Estimates from a network trained on simulations:

When Zr11Sn9Ge3Pd3Rh (Pm, No. 6) is calculated with ML-DFT-r2SCAN, the interband contribution to ε2 at 3 eV is 16.4.